Machine-learning estimates, not calculations

Formula & Theory & Separation work [J/m2] \\
\hline
C15 YRh2(111)/oP10-CrB4(001) & estimated r²SCAN+rVV10 & 3.9 \\